Approximate values: calculated results with some random noise added.

For the ΔSBH for electrons for C for Ge in the film (site 1, with 5 Ti and 1 Ge as neighbours) at a contact of amorphous Ti0.50(Si,Ge)0.50 on Si0.5Ge0.5, sample 13, the approximate HSE06 + SOC value is about 0.28 eV.
Method: approximate r²SCAN; property: maximum saddle-point energy of jumps in which the solute moves; structure: diffusion of Ti-site Mn via Ti vacancies in hcp Ti; value: 0.61 eV.
Estimated CBM of InOCl relative to BiOCl for an InOCl/BiOCl van der Waals heterostructure (approximate r2SCAN+rVV10 with HSE06 band edges): 0.23 eV.
Our approximate r²SCAN estimate of the change in band lineup (In0.5Al0.5As minus In0.5Ga0.5As) for P in place of As at the interface of In0.5Al0.5As on In0.5Ga0.5As(001) (0.72×10¹⁴ per cm²) is about -0.01 eV.
Applied to diffusion of Ca-site Ni via Ca vacancies in fluorite-type CaF2 (2- charge state, unpaired electrons: 2), approximate HSE06 gives the maximum saddle-point energy of jumps in which the solute moves as about 1.47 eV.
Checked the approximate HSE06 (VASP, on a learned potential's structure, coarse mesh) segregation energy per defect for a Σ9(221) grain boundary in Cu with C in hole 1 and O for its roomy atom and S for its tight atom and got -0.41 eV.
Within the approximate r²SCAN approximation, the acceptor ionization energy (0/−) for Al substituting for Ga adjacent to Ca substituting for Ga (AlGa–CaGa) in GaN takes the value 0.14 eV.
Here the metastable charge-state transition level (−/2−) referenced to the VBM for Ba on Hf's site next to N on O's site in monoclinic HfO2 (P21/c) is given by approximate HSE06 as 3.5 eV.
Turning to a WSeTe/BiTeI van der Waals heterostructure (remark: unreliable, as it has next to no gap), the approximate r2SCAN+rVV10 with HSE06 band edges CBM of WSeTe relative to BiTeI amounts to 1.47 eV.
We consider S substituting for N adjacent to S substituting for N (SN–SN) in GaN, for which the approximate HSE06 E_bind (positive if bound) for neutral pair from neutral constituents is -0.35 eV.
[approximate r²SCAN] The free energy of solute segregation to grain boundaries for the Nb impurity in Ru at T = 600 K is -0.4 eV.
In the approximate r2SCAN+rVV10 with HSE06 band edges description of cubic InSb(110) deposited on hexagonal BN(0001), the VBM of InSb relative to BN is about 2.05 eV.
